Values estimated by a neural network:

[ML-PBEsol] uranium tungsten carbide (U₂W₂C₃) (P2₁/c, monoclinic), (001) face: work function = 3.9 eV
[ML-r2SCAN] Co8Sc (I4/mmm), (110) surface: work function = 4.4 eV